Estimated by a model fitted to DFT

crystal  space group  system  theory  remark  result
4H-SiC  -  one Mn atom in an interstitial position paired with a single La atom replacing C at nearest-neighbour distance  ML-estimated HSE06  -  charge-conserving binding energy for La_C(-1) + Mn_i(0) → La_C–Mn_i(-1) 0.71 eV
polar orthorhombic HfO2  -  interstitial H atom next to the S-on-O substitution  surrogate HSE06  shallow levels aren't counted  energy of the +3/+1 transition above the valence band top 1.83 eV
θ-Al2O3  -  Mg occupying one Al site paired with an interstitial Cr atom at nearest-neighbour distance  ML-HSE06  -  fixed-charge binding energy (q = +1) 1.46 eV
monoclinic ZrO2  P21/c  In_Zr-Lu_Zr complex  estimated HSE06  -  binding energy of the pair in charge state 0 1.11 eV